At the ML-HSE06 + SOC level, the InAs₀.₆₂₅P₀.₃₇₅–Zn₀.₆₂₅Cd₀.₃₇₅S₀.₀₆₂₅Se₀.₉₃₇₅ heterointerface (substrate: InAs(001)) (remark: this method failed a lab check) shows a CBO (Zn₀.₆₂₅Cd₀.₃₇₅S₀.₀₆₂₅Se₀.₉₃₇₅ − InAs₀.₆₂₅P₀.₃₇₅) of 0.39 eV.

According to ML-HSE06 + SOC, the CdS₀.₈₁₂₅Te₀.₁₈₇₅–In₀.₅₆₂₅Al₀.₄₃₇₅As₀.₇₅P₀.₂₅ heterointerface (substrate: InP(001)) (remark: this method failed a lab check) has a CBO (In₀.₅₆₂₅Al₀.₄₃₇₅As₀.₇₅P₀.₂₅ − CdS₀.₈₁₂₅Te₀.₁₈₇₅) of 0.51 eV.

At the ML-HSE06 + SOC level, the In₀.₄₃₇₅Al₀.₅₆₂₅As₀.₂₅Sb₀.₇₅–GaSb heterointerface (substrate: In₀.₀₆₂₅Al₀.₉₃₇₅Sb(001)) (remark: this method failed a lab check) shows a CBO (GaSb − In₀.₄₃₇₅Al₀.₅₆₂₅As₀.₂₅Sb₀.₇₅) of -0.26 eV.

At the ML-HSE06 + SOC level, the Si₀.₄₀₆₂₅Ge₀.₅₉₃₇₅–GaP₀.₆₈₇₅Sb₀.₃₁₂₅ heterointerface (substrate: Si₀.₀₃₁₂₅Ge₀.₉₆₈₇₅(110)) (remark: this method failed a lab check) shows a CBO (GaP₀.₆₈₇₅Sb₀.₃₁₂₅ − Si₀.₄₀₆₂₅Ge₀.₅₉₃₇₅) of 0.38 eV.

At the ML-HSE06 + SOC level, the InAs₀.₁₂₅P₀.₈₇₅–In₀.₃₇₅Al₀.₆₂₅As₀.₁₂₅P₀.₈₇₅ heterointerface (substrate: InP(001)) (remark: this method failed a lab check) shows a CBO (In₀.₃₇₅Al₀.₆₂₅As₀.₁₂₅P₀.₈₇₅ − InAs₀.₁₂₅P₀.₈₇₅) of 0.35 eV.

At the ML-HSE06 + SOC level, the Ge₀.₈₇₅Sn₀.₁₂₅–Si₀.₇₁₈₇₅Ge₀.₁₈₇₅Sn₀.₀₉₃₇₅ heterointerface (substrate: Ge(110)) (remark: this method failed a lab check) shows a CBO (Si₀.₇₁₈₇₅Ge₀.₁₈₇₅Sn₀.₀₉₃₇₅ − Ge₀.₈₇₅Sn₀.₁₂₅) of -0.05 eV.

According to ML-HSE06 + SOC, the GaAs₀.₃₁₂₅Sb₀.₆₈₇₅–In₀.₈₁₂₅Al₀.₁₈₇₅As heterointerface (substrate: InAs(001)) (remark: this method failed a lab check) has a CBO (In₀.₈₁₂₅Al₀.₁₈₇₅As − GaAs₀.₃₁₂₅Sb₀.₆₈₇₅) of -0.32 eV.

According to ML-HSE06 + SOC, the In₀.₃₁₂₅Al₀.₆₈₇₅N–Mg₀.₂₅Zn₀.₇₅O heterointerface (substrate: ZnO(101̄0)) (remark: this method failed a lab check) has a CBO (Mg₀.₂₅Zn₀.₇₅O − In₀.₃₁₂₅Al₀.₆₈₇₅N) of 0.12 eV.